| Formula | Symmetry | Functional | Energy of formation [eV/atom] |
|---|---|---|---|
| trigonal nickel phosphate (Ni3(PO4)2) | P3m1, no. 156 | ML-r2SCAN+U | -1.94 |